Predictions of a model fitted to DFT for possibly hypothetical materials (not simulated directly):

At the ML-r2SCAN+rVV10 level, LiF(100) on a SiC(111)B (F-43m) substrate (remark: this method failed a lab check) shows a work of separation (WoS) of 0.8 J m⁻².